Estimates, from a fitted model

Columns: ML-estimated bulk modulus [GPa]; ML-estimated volume per atom [Å³]; ML-estimated Debye temperature [K]; ML-estimated room-temperature thermal conductivity [W/(cm K)]
AlSi₂, 85, 17.44, 511, 0.55
cubic Fe₀.₈Mg₁.₂SiO₄ (Fd-3m), 186, 9.70, 722, 0.051
Ni₉Te₂Mo₃O₂₂, 104, 11.54, 415, 0.024
Fe₂Pt₅, 244, 14.35, 284, 0.20
Cr₀.₀₆₇Ir₀.₆₀₃S₂, 95, 17.43, 336, 0.075
Pd₂Mo₂.₉₇Hf₀.₀₃N, 331, 13.19, 435, 0.10
Cs₀.₈₃Fe₁.₇₂Se₁.₉₈S₀.₀₂, 21.8, 26.4, 167, 0.011
YPd3B, 151, 14.23, 285, 0.28